These calculated values have been blurred a little, so none is exact

| formula | space group | system | theory | remark | transition level above valence band (+2/+1) [eV] |
|---|---|---|---|---|---|
| o-HfO2 | Pca21 | titanium atom occupying a hafnium site | approximate HSE06 | the host may rearrange around Ti_Hf(+2) | 0.51 |